ML-r²SCAN gives glassy La35.3Si7.2O37.3N20.1 (remark: a learned potential made the glass) a static dielectric constant of 26.4.
ML-r²SCAN predicts that glassy IGZO (In:Zn:Ga = 48:41:11) (remark: a learned potential made the glass) has a static dielectric constant of 14.5.